Machine-learning estimates, not calculations

Crystal, Symmetry, System, Theory, Remark, Result
CoSi2, Fm-3m, "Hf hopping via vacancies, fluorite-type, on Co's site, paired with a vacancy of Co", ML-predicted r2SCAN, -, activation energy for migration 2.69 eV
orthorhombic Si2N2O, -, diffusing He interstitials in the -2 charge state, ML-predicted HSE06, -, migration enthalpy 0.93 eV
"Hf0.5Zr0.5O2 in hafnia's polar orthorhombic form, with Hf and Zr in alternate (001) planes", -, nearest-neighbor pair of a lanthanum atom occupying a hafnium site and a beryllium atom occupying a hafnium site, ML-HSE06, -, binding energy evaluated at the conduction band's bottom 0.22 eV
zinc-blende InP, -, Cd_In-W_In complex, surrogate HSE06, shallow levels aren't counted, (+2/+1) level measured from the valence band maximum 0.64 eV